Machine-learning estimates, not calculations

According to ML-HSE06, a complex of B on the W site and a Sn_W substitution in 2H-WSe2 (remark: shallow levels aren't counted) has a position of the -1/-2 level above the VBM of 0.63 eV.
At the ML-estimated HSE06 level, a complex of Ag at a site normally held by Al and Mg at a site normally held by Al at nearest-neighbour separation in alpha-Al2O3 (R-3c) (remark: shallow levels aren't counted) shows a E(-2/-3) − E_VBM of 2.91 eV.
According to ML-predicted HSE06, magnesium in place of one carbon atom paired with interstitial cobalt in 4H-SiC (remark: shallow levels aren't counted) has a position of the 0/-1 level above the VBM of 1.98 eV.
At the surrogate HSE06 level, the Ba_Zr-Be_i complex in monoclinic ZrO2 (P21/c) (remark: shallow levels aren't counted) shows a location of ε(+2/0) above the valence band edge of 1.18 eV.